ML estimates for materials that may not exist.

When Sr2Se3 in C2/c is calculated with ML-r2SCAN+rVV10, the modulus of hydrostatic compression is 40 GPa.

When hexagonal InMo3O6 in P6_322, No. 182 is calculated with ML-r²SCAN, the modulus of hydrostatic compression is 50 GPa.

We ran ML-r²SCAN on hexagonal CaSi7B2N12 in P-6m2, No. 187 and found that its modulus of hydrostatic compression is 205 GPa.

When tetragonal Ti2Fe2Te2ZnAl in P-4m2, No. 115 is calculated with ML-r²SCAN, the modulus of hydrostatic compression is 69 GPa.

We ran ML-r2SCAN+rVV10 on orthorhombic Sb2Rh2SeS7 in Pmn2_1, No. 31 and found that its modulus of hydrostatic compression is 37 GPa.

We ran ML-r²SCAN on monoclinic Mn2VS4 in C2/m, No. 12 and found that its modulus of hydrostatic compression is 68 GPa.

When orthorhombic CuFeSc2O6 in Cmmm, No. 65 is calculated with ML-r2SCAN+U, the modulus of hydrostatic compression is 191 GPa.

When orthorhombic Cr15B2Rh3Se12S18 in Pmm2, No. 25 is calculated with ML-r²SCAN, the modulus of hydrostatic compression is 70 GPa.

When triclinic TaMnBa2 in P1, No. 1 is calculated with ML-r²SCAN, the modulus of hydrostatic compression is 18 GPa.

We ran ML-r²SCAN on LiCuIrO4 in Imma and found that its modulus of hydrostatic compression is 119 GPa.

When rhombohedral Ta3Ni8Pt in R3m, No. 160 is calculated with ML-r²SCAN, the modulus of hydrostatic compression is 253 GPa.

When orthorhombic Sc2NiAu3 in Cmmm, No. 65 is calculated with ML-r²SCAN, the modulus of hydrostatic compression is 129 GPa.

We ran ML-r²SCAN on monoclinic Ti6Ir2In in C2/m, No. 12 and found that its modulus of hydrostatic compression is 153 GPa.

We ran ML-r²SCAN on hexagonal Mg2PtBa in P6_3/mmc, No. 194 and found that its modulus of hydrostatic compression is 40 GPa.

When Al5Rh2 in C2/c is calculated with ML-r²SCAN, the modulus of hydrostatic compression is 135 GPa.

When tetragonal YPd2As2 in I4/mmm, No. 139 is calculated with ML-r²SCAN, the modulus of hydrostatic compression is 119 GPa.

When tetragonal Ti5Ni4Ir in P4/mmm, No. 123 is calculated with ML-r²SCAN, the modulus of hydrostatic compression is 180 GPa.

We ran ML-r²SCAN on orthorhombic Sc5Mg2Co2 in Cmce, No. 64 and found that its modulus of hydrostatic compression is 56 GPa.

When orthorhombic MgAu3F6 in Cmmm, No. 65 is calculated with ML-r²SCAN, the modulus of hydrostatic compression is 60 GPa.

When rhombohedral Ti3SbTe8 in R-3m, No. 166 is calculated with ML-r2SCAN+rVV10, the modulus of hydrostatic compression is 24 GPa.

When RuBeO3 in Pm-3m is calculated with ML-r²SCAN, the modulus of hydrostatic compression is 234 GPa.

When NiPtPd4 in C2/m is calculated with ML-r²SCAN, the modulus of hydrostatic compression is 193 GPa.

When monoclinic Ni2W2O7 in Cm, No. 8 is calculated with ML-r²SCAN, the modulus of hydrostatic compression is 155 GPa.

When orthorhombic NbPtS5 in Cmcm, No. 63 is calculated with ML-r2SCAN+rVV10, the modulus of hydrostatic compression is 36 GPa.

We ran ML-r²SCAN on tetragonal CoAg3Rh4 in P4/mmm, No. 123 and found that its modulus of hydrostatic compression is 170 GPa.

When tetragonal LiGa3P2Se2 in P-4m2, No. 115 is calculated with ML-r²SCAN, the modulus of hydrostatic compression is 60 GPa.

We ran ML-r²SCAN on Pt2AgIn in P4/mmm and found that its modulus of hydrostatic compression is 173 GPa.

We ran ML-r2SCAN+U on marsturite (NaCaMn3Si5O14(OH)) and found that its modulus of hydrostatic compression is 91 GPa.

When tetragonal Ti3RuCu2 in P4/mmm, No. 123 is calculated with ML-r²SCAN, the modulus of hydrostatic compression is 164 GPa.

When monoclinic RbTa2PS10 in Pc, No. 7 is calculated with ML-r2SCAN+rVV10, the modulus of hydrostatic compression is 18 GPa.

When rhombohedral Li3Ga4NiRh in R3m, No. 160 is calculated with ML-r²SCAN, the modulus of hydrostatic compression is 87 GPa.

We ran ML-r²SCAN on monoclinic Ta4AuSn in C2/m, No. 12 and found that its modulus of hydrostatic compression is 190 GPa.